Properties predicted by machine learning for possibly hypothetical materials (not calculations)

[ML-DFT-r2SCAN] amorphous Ta53Si43Al4 oxide (remark: a learned potential made the glass): predicted bandgap with tail states = 3.87 eV
[ML-r2SCAN+rVV10] Cs2 H24 N6 S14 [P-1]: effective mass of electrons = 1.83 m_e
[ML-DFT-r2SCAN] CaZnOS [P63mc]: low-frequency dielectric constant = 10.5
[ML-DFT-r2SCAN] V5Ti intermetallic [Cmmm], (131) surface plane: surface energy γ = 2.38 J/m^2
[ML-DFT-HSE06] Rb2PuO5 [P4/mmm]: high-frequency dielectric constant = 3.12
[ML-DFT-r2SCAN] strontium bismuth tungsten oxide (SrBi2WO7) [P21/c] (remark: without LO-TO splitting): highest-frequency Γ mode without LO–TO splitting = 878 cm⁻¹
[ML-r2SCAN with HSE06's shift] non-crystalline AsSbSe (atomic ratio As:Sb:Se = 37:6:57) (remark: a learned potential made the glass; this method failed a lab check): predicted Tauc band gap = 1.49 eV
[ML-r2SCAN+rVV10] amorphous Al59Co41 oxynitride with 5% N (remark: a learned potential made the glass): formation energy relative to the pure elements = -2.60 eV per atom
[ML-DFT-r2SCAN] Ca4 K1 O12 P3 [P-1]: E_f = -3.07 eV per atom
[ML-HSE06 + SOC] Cd0.125Mg0.875S0.9375Se0.0625/Ge1−xSnx (x = 0.125) interface on a (110) Ge substrate (remark: this method failed a lab check): CBM of the second layer relative to the first layer = -0.54 eV
[ML-r2SCAN+rVV10] non-crystalline Si–Y–B–O (26.4 at.% Si, 6.6 at.% Y, 1.7 at.% B and 65.3 at.% O) (remark: a learned potential made the glass): tensile modulus = 68 GPa
[ML-r2SCAN+rVV10] non-crystalline GaGeTeSe (atomic ratio Ga:Ge:Te:Se = 30:20:35:15) (remark: a learned potential made the glass): tensile modulus = 35.4 GPa